| Crystal | Functional | Gibbs free energy of grain boundary segregation [eV] |
|---|---|---|
| In in Al at 800 K | ML-r2SCAN | -0.50 |
| Tl dissolved in Pt at 650 K | ML-r2SCAN | -0.44 |
| Ba solute in hcp Co at 900 K | ML-r2SCAN | -2.03 |
| Y in Al at 900 K | ML-r2SCAN | -0.90 |
| F dissolved in Cu at 650 K | ML-r2SCAN | -0.93 |
| La in Pt at 500 K | ML-r2SCAN | -1.42 |
| Cr in Co at 650 K | ML-r2SCAN | -0.20 |
| N dissolved in Ti at 450 K | ML-r2SCAN | -0.09 |